Rough figures, taken from calculations and perturbed at random

## alpha-Al2O3, N_O–V_Al
approximate DFT-HSE06 results
remark: N_O–v_Al(+2) can rearrange into a lower defect; N_O–v_Al can rearrange into a lower defect
transition level above valence band (+4/+2): 1.31 eV

## 3C-SiC (F-43m, #216), O_C–V_C
approximate DFT-HSE06 results
transition level above valence band (+4/+3): 0.92 eV

## GaN, H_i–N_i
approximate DFT-HSE06 results
transition level above valence band (+2/+1): 0.28 eV

## AlN, Li_Al–Zn_Al
approximate DFT-HSE06 results
transition level above valence band (+1/0): 0.34 eV

## monoclinic Ga2O3, Cl_O–Zn_Ga
approximate DFT-HSE06 results
transition level above valence band (+2/+1): 0.33 eV